At the ML-r2SCAN+rVV10 level, the rhombohedral gallium oxide (01-12)/mullite-type Bi2Al4O9(100) interface, fit 2 (remark: this method failed a lab check) shows a work of interfacial separation of 0.6 J/m².